Surrogate-model predictions for real and hypothetical materials (not simulated directly):

* YTiO₃F (C2/m): ML-DFT-HSE06 predicted bandgap 5.31 eV